Surrogate-model predictions

| Compound | System | Theory | Remark | Result |
|---|---|---|---|---|
| zinc-blende GaAs | single Cu atom replacing Ga with a single C interstitial as its nearest neighbour | ML-estimated HSE06 | shallow levels aren't counted | transition level for -1/-2 relative to the VBM 0.96 eV |
| Ga2O3 | Co atom at an interstitial site [0], β-phase | ML-predicted r2SCAN | - | rate-limiting migration barrier 0.07 eV |